Task: estimate the ML-r2SCAN+rVV10 result for a cubic CdTe (110)/hexagonal NdGa2 (10-11) stack (remark: this method failed a lab check).
Answer: ideal work of separation 1.1 J/m^2